ML estimates for real and hypothetical materials (not simulated directly)

1. interface of InGaP (37.5% In) with In0.6875Al0.25Ga0.0625P on InP(110): ML-HSE06 + spin-orbit coupling (remark: this method failed a lab check) conduction band lineup (In0.6875Al0.25Ga0.0625P measured from In0.375Ga0.625P) 0.23 eV
2. interface of AlAsSb (18.75% Sb) with AlGaSb (18.75% Al) on AlAs0.8125Sb0.1875(001): ML-HSE06 + spin-orbit coupling (remark: this method failed a lab check) conduction band lineup (Al0.1875Ga0.8125Sb measured from AlAs0.8125Sb0.1875) 0.16 eV